monoclinic Al₁₂Ge₄TeO₂₉ (P2₁) by ML-r²SCAN → average phonon frequency ⟨ω⟩ 478 cm^-1
orthorhombic Sr₂CdCuSnHg (Amm2) by ML-r²SCAN+rVV10 → total magnetic moment per atom 0.000 Bohr magnetons per atom
hexagonal Cs₆H₄S (P6̄m2) by ML-r²SCAN+rVV10 → splitting between the lowest and second-lowest conduction bands 0.10 eV
Cs2Be4Cu6Ge4Te7S9 (P-4) by ML-r²SCAN+SOC → VB spin splitting 2.63 meV